Estimates from a network trained on simulations for possibly hypothetical materials

Ge4Rh8S2O in Cmcm by ML-r2SCAN, from the Fermi surface → mean free-carrier plasma frequency ωpl 2.57 eV
platinum(100)/tin dioxide (100) contact by ML-r2SCAN+rVV10 with HSE06 band edges (remark: this method failed a lab check) → n-type Schottky barrier 0.25 eV
Tl₅Cu₃O₁₂ in #1 by ML-r2SCAN+U → K0 103 GPa
K₄Ru₂OBr₁₀ in #139 by ML-r2SCAN+rVV10 → enthalpy of formation -1.23 eV per atom
K₃Mo₂O₈ in #5 by ML-r2SCAN+U (remark: without LO-TO splitting) → highest-frequency Γ mode without LO–TO splitting 961 1/cm
Rb3CeBr6 in P21/c by ML-r2SCAN+U+rVV10 and HSE06 → static dielectric constant ε0 6.42
Y₂Cr₄SiO₅ in #65 by ML-DFT (r2SCAN) → K0 127 GPa
ML molybdenum disulfide/palladium(111) by ML-r2SCAN+rVV10 with HSE06 band edges (remark: this method failed a lab check) → n-type Schottky barrier 0.93 eV
BS₂ in #14, chlorine substitutional on sulfur by ML-hybrid DFT (HSE06) (remark: further charges may be stable) → ε(+/0) − Ev 0.94 eV
BiSc₃O₆ in #11 by ML-HSE06, on the structure from r2SCAN → electronic contribution to the relative permittivity at the HSE06 level 4.94
Mg₄TeSe₃ in #31, (010) facet by ML-r2SCAN+rVV10 → ionization potential (IP) 6.31 eV
MgSbRhO₆ in #163 by ML-DFT (r2SCAN) → G-modulus 69 GPa
interface of InₓGa₁₋ₓSb (x = 0.1875) with In₀.₁₈₇₅Ga₀.₈₁₂₅As₀.₄₃₇₅P₀.₅₆₂₅ on a (001) GaSb substrate by ML-HSE06 with spin–orbit coupling (remark: this method failed a lab check) → VBO (In₀.₁₈₇₅Ga₀.₈₁₂₅Sb − In₀.₁₈₇₅Ga₀.₈₁₂₅As₀.₄₃₇₅P₀.₅₆₂₅) 0.45 eV
HfZr₂Ge₄Te in #119 by ML-DFT (r2SCAN) → enthalpy of formation -0.70 eV per atom
Cs₄Pu₂Te₃S₃ in #17 by ML-r2SCAN+rVV10 → mh 2.17 m_e
Zr₂Co₃Cu in #194 by ML-DFT (r2SCAN) → G-modulus 53 GPa